Properties predicted by machine learning (not simulated directly)

With ML-DFT (r2SCAN), we obtain for Mg5Ge4 in Pnma, orthorhombic an estimated band gap of 0.00 eV.
Calculations on Zr2CuAg in P4mm, tetragonal with ML-DFT (r2SCAN) yield a bulk modulus of 117 GPa.
With ML-r²SCAN+rVV10, we obtain for amorphous Zn59Se26Na15 oxide (remark: a learned potential made the glass) a Young's modulus of 61 GPa.
With ML-DFT (r2SCAN), we obtain for BiInSn2Se5 in Cmc21, orthorhombic a static permittivity of 53.9.
With ML-DFT (r2SCAN), we obtain for Al25.6Y7.4Si5.8O61.2 glass (remark: a learned potential made the glass) an estimated gap with tail states of 4.36 eV.
Calculations on the LaAlO3/KSbO3 heterojunction grown on SrTiO3(001) with an ML model of a dielectric-dependent hybrid+SOC (remark: this method failed a lab check) yield a hole barrier from the first layer into the second of 0.45 eV.
Calculations on the (20-1) facet of TaVGe2 in Pm, monoclinic with ML-DFT (r2SCAN) yield an adsorption energy of H by r2SCAN of -0.65 eV.
Calculations on Si32Zr3.2O53.8N11 glass with ML-r²SCAN+rVV10 (remark: a learned potential made the glass) yield a formation energy of -2.63 eV/atom.
With ML-DFT (r2SCAN), we obtain for InCr3O6 in P1, triclinic a shear modulus of 88 GPa.
With ML-hybrid DFT (HSE06), we obtain for Sr3LaB24 in Cmmm, orthorhombic an estimated band gap of 0.00 eV.
Calculations on IGZO glass (Zn:Ga:In = 70:15:15) with ML-r²SCAN+rVV10 (remark: a learned potential made the glass) yield a density of 5.73 g/cm³.
With ML-r²SCAN+rVV10, we obtain for the (0001) facet of MgS in P63/mmc, hexagonal an ionization energy of 6.13 eV.